According to ML-r2SCAN, Se5 Si2 Tl2 (#63) has an estimated dE_g^dir/d ln V of 2.32 eV. At the ML-r²SCAN+rVV10 level, Ge1 Te2 (#148) shows an estimated dE_g^dir/d ln V of 2.83 eV. According to ML-r2SCAN, As4 Be2 Ge1 (#62) has an estimated dE_g^dir/d ln V of 0.43 eV. According to ML-r²SCAN+rVV10, Ca2 Sn3 Sr1 Te6 (#12) has an estimated dE_g^dir/d ln V of 2.02 eV. According to ML-r²SCAN+rVV10, F20 Mg1 Pb1 Sn7 (#146) has an estimated dE_g^dir/d ln V of 1.71 eV. At the ML-r²SCAN+rVV10 level, Au1 In1 Mg2 Se4 (#121) shows an estimated dE_g^dir/d ln V of -2.94 eV. At the ML-r²SCAN+U level, Ge2 O7 Sr4 (#64) shows an estimated dE_g^dir/d ln V of -1.86 eV. According to ML-r²SCAN+rVV10, Ca4 Sn1 Te5 (#79) has an estimated dE_g^dir/d ln V of 3.91 eV. At the ML-r2SCAN level, Gd2 O6 S1 (#42) shows an estimated dE_g^dir/d ln V of -5.21 eV. According to ML-r²SCAN+U, Co1 H1 In2 O11 P2 (#2) has an estimated dE_g^dir/d ln V of -1.48 eV. According to ML-r2SCAN, Cu1 O6 Sr2 Te1 (#1) has an estimated dE_g^dir/d ln V of 2.02 eV. According to ML-r2SCAN, F4 Gd1 In1 (#62) has an estimated dE_g^dir/d ln V of 2.89 eV. At the ML-r²SCAN+U level, Cr1 Cu2 F8 Fr2 (#14) shows an estimated dE_g^dir/d ln V of 0.40 eV. At the ML-r2SCAN level, Al1 Cr4 S8 Si1 (#4) shows an estimated dE_g^dir/d ln V of 0.15 eV. According to ML-r2SCAN, As1 Cs1 S2 (#148) has an estimated dE_g^dir/d ln V of 0.52 eV. At the ML-r²SCAN+rVV10 level, C3 F2 K2 O9 Pb3 (#194) shows an estimated dE_g^dir/d ln V of -0.60 eV.